Within ML-r2SCAN+rVV10, melt-quenched amorphous GeAsSeS (atomic ratio Ge:As:Se:S = 28:29:11:32) (remark: a learned potential made the glass) is found to have an E of 25.8 GPa.
Within ML-r2SCAN+rVV10, amorphous Ga47Zn25In15Y13 oxide (remark: a learned potential made the glass) is found to have an E of 105 GPa.
Within ML-r2SCAN+rVV10, amorphous Hf77Ca15Co8 oxide (remark: a learned potential made the glass) is found to have an E of 132 GPa.
amorphous N54Ti46 was studied in ML-r2SCAN (remark: a learned potential made the glass; the modulus is about 15% above a fully relaxed glass's), where its E equals 200 GPa.
Within ML-r2SCAN+rVV10, melt-quenched amorphous Ge–Nb–O (22.2 at.% Ge, 9.5 at.% Nb and 68.3 at.% O) (remark: a learned potential made the glass) is found to have an E of 49.2 GPa.
Within ML-r2SCAN, a-FeHfP (atomic ratio Fe:Hf:P = 78:11:11) (remark: a learned potential made the glass; the modulus is about 15% above a fully relaxed glass's) is found to have an E of 139 GPa.
Within ML-r2SCAN+rVV10, amorphous Ga7Se58Te35 (remark: a learned potential made the glass) is found to have an E of 17.5 GPa.
amorphous Pt60Hf21Ta19 oxide was studied in ML-r2SCAN+rVV10 (remark: a learned potential made the glass), where its E equals 89 GPa.
amorphous Fe76Si19Ti5 oxide was studied in ML-r2SCAN+rVV10 (remark: a learned potential made the glass), where its E equals 89 GPa.
melt-quenched amorphous TaSi (atomic ratio Ta:Si = 46:54) was studied in ML-r2SCAN (remark: a learned potential made the glass; the modulus is about 15% above a fully relaxed glass's), where its E equals 189 GPa.
Within ML-r2SCAN+rVV10, amorphous Cu76Si24 oxide (remark: a learned potential made the glass) is found to have an E of 70 GPa.
Within ML-r2SCAN+rVV10, melt-quenched amorphous AgGeTe (atomic ratio Ag:Ge:Te = 7:10:83) (remark: a learned potential made the glass) is found to have an E of 23.1 GPa.